Crystal; Symmetry; System; Method; Wavenumber below which vibrational modes carry 90% of the heat current [cm⁻¹]
BiGa2Na3O6; Fddd; 300 K; ML-r²SCAN; 237
LaB7C3N4; P63/m; at 300 K; ML-r²SCAN; 566